Surrogate-model predictions

estimated HSE06 predicts that substitutional Au on the Si site directly beside Mo occupying one Si site in 4H-SiC (space group P63mc) (remark: shallow levels aren't counted) has a 0/-1 thermodynamic level below the CBM of 1.57 eV.
ML-estimated HSE06 gives a nearest-neighbor pair of tin replacing a hafnium atom and substitutional selenium on the oxygen sublattice in monoclinic HfO2 (space group P21/c) a pair binding energy (Se_O(+2) + Sn_Hf(0) → Se_O–Sn_Hf(+2)) of 0.35 eV.
ML-estimated HSE06 predicts that Sb at a Ga site paired with a Si atom occupying a Ga site in wurtzite GaN (space group P63mc) has a Fermi-level-dependent binding energy at the valence band's top of -0.88 eV.
estimated HSE06 predicts that strontium in place of one aluminum atom paired with a Zn_Al substitution in wurtzite AlN has a reaction energy gain for Sr_Al(0) + Zn_Al(-1) → Sr_Al–Zn_Al(-1) of 0.45 eV.